Estimates, from a fitted model

# ML-estimated shear modulus [gigapascals]; ML-estimated bulk modulus B [gigapascals]; ML-estimated θ_D [kelvin]; ML-estimated highest zone-center phonon frequency [cm⁻¹]
NiSb$_2$F$_{12}$ (nickel(II) hexafluoroantimonate): 19, 25.1, 279, 700
O$_{0.0504}$Zn$_{0.7896}$Ni$_{0.18}$Pt$_{0.98}$: 68, 197, 284, 280
Ta$_3$SbNO: 80, 199, 264, 620
CdSiAsP (Cc): 36, 78, 305, 470
ErN5Sn3 (P212121): 100, 181, 473, 710
CaGa$_{0.43}$Pt$_{0.57}$Si: 44, 76, 321, 380
Ta$_2$Ge: 110, 211, 345, 280
WMn$_2$Te$_4$: 17, 28.4, 153, 240
Sr$_3$CoTa$_2$O$_9$: 76, 157, 424, 850
RuTi$_2$: 71, 178, 425, 310
Ti$_{2.86}$N$_{3.5}$O$_{0.5}$: 140, 263, 739, 740
Ba$_3$Sb$_2$ (tribarium diantimonide): 15, 29.4, 158, 130
SrTa$_4$CoO$_{12}$: 72, 179, 409, 900
HfCuF$_6$: 21, 18.5, 260, 700
Cd$_6$ZnSiP$_2$Sb$_4$: 22, 52, 199, 360
TaGe (Fm$\bar{3}$m): 80, 181, 312, 270